Machine-learning estimates, not calculations

Ta at a site normally held by Hf with In occupying one Hf site as its nearest neighbour in ferroelectric orthorhombic HfO2 was studied in estimated HSE06, where its neutral binding energy equals 4.3 eV.
Within ML-HSE06, the Al-on-C substitution and P occupying one C site side by side in 4H-SiC is found to have a reaction energy gain for Al_C(+1) + P_C(+1) → Al_C–P_C(+2) of -0.11 eV.